amorphous Ti82Cu18 oxide / ML-r2SCAN+rVV10 (remark: a learned potential made the glass) / mass density: 4.18 g/cm³
MnZnGePt3Rh (Ima2), one manganese and one rhodium atom with their lattice sites swapped, charge: 0 / ML-r2SCAN / site-exchange energy for two neighboring atoms: 0.37 eV
Fe74Co13B13 metallic glass / ML-r2SCAN (remark: a learned potential made the glass; the modulus is about 15% above a fully relaxed glass's) / Young's modulus: 162 GPa
Gd3Si5/Ge(100) stack / ML-r2SCAN with HSE06 band edges (remark: this method failed a lab check; 4f levels left out) / Schottky barrier height for electrons: 0.27 eV
Hf5W2 (R-3m) / ML-r2SCAN / E_f: 0.07 eV atom⁻¹
AuInS2 (P63/mmc) / ML-r2SCAN and r2SCAN+rVV10 / electronic part of the relative permittivity (ε_el): 6.76
BaEr2CuO5 (Pnma) / ML-r2SCAN / valence-band hole effective mass: 17.3 m0
Ag(111) in contact with TeO2(101) / ML-r2SCAN+rVV10 with HSE06 band edges / Schottky barrier height for electrons: 1.37 eV
Sc5Sn3/AlGaN2(10-10) stack / ML-r2SCAN with HSE06 band edges (remark: this method failed a lab check) / Schottky barrier height for electrons: 1.57 eV
interface of ZnSTe (Te fraction 0.6875) with AlSb, coherently strained to (110)-oriented Ge / ML-HSE06+SOC (remark: this method failed a lab check) / conduction band lineup (AlSb measured from ZnS0.3125Te0.6875): -0.37 eV
Na4ScIn3O3 (Fm-3m), interstitial oxygen diffusion, path: the easiest / ML-r2SCAN on a learned potential's paths / migration barrier: 0.81 eV
Mo(110) in contact with OsO2(110) / ML-r2SCAN+rVV10 (remark: this method failed a lab check) / work of separation: 3.94 J/m2
NaNiBr3(0001) surface (P63/mmc), from the bulk band edges / ML-r2SCAN+U+rVV10 / E_vac − E_VBM: 6.93 eV
Fm-3m Pd(100)/Fm-3m K2Te(110) / ML-r2SCAN+rVV10 with HSE06 band edges (remark: this method failed a lab check) / Schottky barrier height for electrons: 0.67 eV
amorphous Y0.8Sr0.2O1.4 on 4H-SiC / ML-r2SCAN with hybrid band edges (remark: a learned potential made the glass; this method failed a lab check) / ΔE_c (Y0.8Sr0.2O1.4 relative to 4H-SiC): -0.24 eV
BaZrO3/LaAl0.75Lu0.25O3 on Sr0.5Pb0.5TiO3(001) / an ML model of a dielectric-dependent hybrid+SOC (remark: this method failed a lab check) / conduction band lineup (LaAl0.75Lu0.25O3 measured from BaZrO3): 1.50 eV
HfZrN(131) surface (Cmmm) / ML-r2SCAN / vacuum work function: 3.43 eV
Hg3Ga2S6 (R3) / ML-HSE06 / predicted energy gap: 1.80 eV
Ti4TaN5 (I4/m) / ML-r2SCAN / bulk modulus B_0: 309 GPa
InAs0.3125P0.6875/InAs0.8125P0.1875 on In0.625Al0.375As(001) / ML-HSE06+SOC (remark: this method failed a lab check) / conduction band lineup (InAs0.8125P0.1875 measured from InAs0.3125P0.6875): -0.24 eV
Zr4AuGaC2 (P-6m2) / ML-r2SCAN / shear modulus G: 71 GPa
P-4m2 AlGaAs2(112) [zincblende (110)]/P-3m1 SrMg2Sb2(10-11) interface / ML-r2SCAN+rVV10 with HSE06 band edges / valence band lineup (AlGaAs2 measured from SrMg2Sb2): -0.58 eV
Mg3GeO5 (P4/nmm), N_O defect, defect formation energy minimized over growth conditions / ML-r2SCAN with HSE06 band edges (remark: further charges may be stable) / formation energy (E_F = E_g/2): 2.66 eV
Ca3In2Si3O12 garnet, N_O defect / ML-r2SCAN with HSE06 band edges (remark: further charges may be stable) / (0/−) defect level above the top of the valence band: 2.97 eV